None of the values below was calculated or measured; each is a machine-learned estimate of what the named method would yield. Some random noise has been added.

Note on Ag(001) in contact with B-type pentoxide-type Nb2O5(111) across an interface containing 6.0 C atoms per square nanometre (remark: not checked against measurements): relaxed work of separation with estimated r2SCAN is 0.4 J/m2.
Based on estimated HSE06, the pairwise binding energy for substitutional F on the O site and one Na atom in an interstitial position side by side in GeO2 (P3121) (remark: all defects neutral) is estimated at about 0.74 eV.
The table lists the estimated HSE06 pairing energy (isolated neutral defects minus neutral pair, positive if bound) for vanadium on the Si sublattice and one Sc atom in place of a host Si atom in adjacent positions in the Si (Fd-3m) lattice as 3.1 eV.
The binding energy that estimated HSE06 assigns to the nearest-neighbour pair of a single Be atom replacing Ge and one vanadium atom in an interstitial position in Ge (remark: all defects neutral) is 2.1 eV.
For the 1NN complex of Sb substituting for Si with a single Zr interstitial in SiGe, ordered as zinc blende (the real alloy is random), the complex binding energy (sum of the two neutral formation energies minus that of the neutral pair) at the estimated HSE06 level of theory is 0.00 eV.
If estimated r2SCAN is used for interstitial Li at the interface of HfMo2 (relaxed from COD 1522747) on Si(110) (remark: an idealized interface), the resulting interfacial dopant segregation energy is -1.1 eV.
Here the interface segregation energy (referenced to the dopant inside the semiconductor, negative if the best interface site attracts it) for Pt at an interstitial site at the boundary between Si(001) and a film of amorphous Zr0.7La0.3O1.85 (remark: an idealized interface; a learned potential made the glass) is given by estimated r2SCAN as -0.29 eV.
Result for the Sn-on-Si substitution at the interface of Rh2Ge (Co2Si type) on SiGe(001) (remark: an idealized interface), estimated r2SCAN level, interfacial segregation energy: about -0.47 eV.
[estimated HSE06] The binding energy (drop in energy from two distant neutral defects to one neutral pair) for Ga on the Si sublattice adjacent to one O atom in an interstitial position in SiGe, ordered as zinc blende (the real alloy is random) is about 0.3 eV.
Estimated binding energy (cost of moving the two defects far apart, all species neutral) for a defect pair in SiGe (F-43m) with substitutional Cd on the Si site next to a single Ga atom replacing Ge (estimated HSE06): 0.6 eV.
The short answer is that the estimated HSE06 binding energy for an extra Cr atom between lattice sites directly beside a single Be atom replacing Si in orthorhombic Si2N2O (remark: all defects neutral) is 5.65 eV.
